Machine-learning estimates, not calculations

Q: What does ML-r2SCAN+rVV10 give for cubic CuI(110) covered by orthorhombic CuSe2(010) (remark: this method failed a lab check: work of separation)?
A: The separation work is 0.4 J/m^2.

Q: What does ML-r2SCAN+rVV10 give for Pnma Cr3C(011) on Fd-3m LaRu2(110)?
A: The separation work is 5 J/m^2.

Q: What does ML-r2SCAN+rVV10 give for cubic ErMg(100) covered by hexagonal Ti2AlC(0001)?
A: The separation work is 2.9 J/m^2.

Task: estimate the ML-r2SCAN+rVV10 result for P21212 Pd7Se4(110) on P63/mmc Ta3AlC2(0001).
Answer: separation work 3.8 J/m^2

Task: estimate the ML-r2SCAN+rVV10 result for cubic NbC(100) covered by tetragonal Mo5Ge3(110).
Answer: separation work 2.6 J/m^2

Task: estimate the ML-r2SCAN+rVV10 result for Cmcm ZrSi2(021) on Pm-3m TlCl(110) (remark: this method failed a lab check: work of separation).
Answer: separation work 0.5 J/m^2

Task: estimate the ML-r2SCAN+rVV10 result for LiAlO2(100) covered by Pt3Sn(111) (remark: this method failed a lab check: a work of adhesion's change between two substrates).
Answer: ideal work of separation (W_sep) 0.7 J/m^2

Q: What does ML-r2SCAN+rVV10 give for cubic NdZn(100) covered by cubic Li(100)?
A: The separation work is 1.5 J/m^2.

Task: estimate the ML-r2SCAN+rVV10 result for cubic BaNbO3(100) covered by hexagonal VB2(10-11).
Answer: separation work 2.1 J/m^2

Task: estimate the ML-r2SCAN+rVV10 result for orthorhombic NiB(110) covered by TaN(10-10) (P-6m2).
Answer: separation work 2.1 J/m^2

Task: estimate the ML-r2SCAN+rVV10 result for Pm-3m TbMg(110) on I4/mcm Co2B(211).
Answer: separation work 3.3 J/m^2

Task: estimate the ML-r2SCAN+rVV10 result for cubic MgAu(110) covered by cubic Co2MnGa(110).
Answer: separation work 2.6 J/m^2